These calculated values have been blurred a little, so none is exact

{"compound": "4H-SiC", "system": "interstitial Ni atoms carrying total charge 0", "method": "approximate r2SCAN", "hopping barrier for long-range diffusion (within the (0 0 1) plane) [eV]": 1.7}
{"compound": "diamond cubic Si", "space_group": "Fd-3m", "system": "P on Si's site next to Sb on Si's site", "method": "approximate HSE06", "transition level above valence band (+1/0) [eV]": 0.92}